Learned estimates of DFT results (not first-principles results).

ML-r2SCAN+U run on ZnB2O4 (10-14) surface (R-3, no. 148) finished: γ_surf = 1.0 J m-2
ML-r²SCAN run on Lu3FeO6 (11-20) surface (R-3, no. 148) finished: γ_surf = 1.4 J m-2
ML-GGA-PBEsol run on Ti2Ge3 (1 3 1) surface (Cmce, no. 64) finished: γ_surf = 1.4 J m-2
ML-r²SCAN run on Co14Si (P42/mnm), (111) surface finished: γ_surf = 2.4 J m-2
ML-r²SCAN run on Pb2YSbO6 (C2/c), (11-3) surface finished: γ_surf = 0.9 J m-2
ML-r²SCAN run on Rh2ZrAl (Fm-3m), (111) surface finished: γ_surf = 1.9 J m-2
ML-LDA run on Zr5N2 (1 0 0) surface (C2/c, no. 15) finished: γ_surf = 2.3 J m-2
ML-r²SCAN run on MoPd5Au2 (0 0 1) surface (I4/mmm, no. 139) finished: γ_surf = 1.2 J m-2
ML-r2SCAN+rVV10 run on LiInCl2 (1 1 0) surface (Ima2, no. 46) finished: γ_surf = 0.2 J m-2
ML-r²SCAN run on Pt5Sb3 (C2/m), (31-1) surface finished: γ_surf = 0.6 J m-2
ML-r²SCAN run on Ba7Th(BO3)6 (10-10) surface (R-3, no. 148) finished: γ_surf = 0.8 J m-2
ML-r2SCAN+rVV10 run on CuInAsO3I (P-1), (101) surface finished: γ_surf = 0.3 J m-2
ML-r²SCAN run on Ru3Sb (1 1 0) surface (Pm-3n, no. 223) finished: γ_surf = 1.6 J m-2
ML-r²SCAN run on Bi3Th4PaO15 (0001) surface (R3m, no. 160) finished: γ_surf = 0.7 J m-2
ML-r²SCAN run on NiRuGa2 (2 1 0) surface (Fm-3m, no. 225) finished: γ_surf = 1.6 J m-2
ML-r2SCAN+rVV10 run on Th3PaN4 (P4/mmm), (110) surface finished: γ_surf = 1.6 J m-2